Machine-learning estimates, not calculations

{"compound": "TiO₂(100) [P4₂/mnm] deposited on NaH(100)", "method": "ML-r²SCAN+rVV10", "work of separation [J/m²]": 0.38}
{"compound": "Pt3Sn(111) on IrO2(100) (rutile structure)", "method": "ML-r²SCAN+rVV10", "remark": "this method has passed no lab check, and failed one on pairs that react", "work of separation [J/m²]": 2.35}
{"compound": "Au(110) deposited on ZnGa₂O₄(100)", "method": "ML-r²SCAN+rVV10", "remark": "this method failed a lab check: work of separation", "work of separation [J/m²]": 1.08}
{"compound": "Pd₃S(111) deposited on SnO₂(100)", "method": "ML-r²SCAN+rVV10", "remark": "this method failed a lab check: work of separation", "work of separation [J/m²]": 1.15}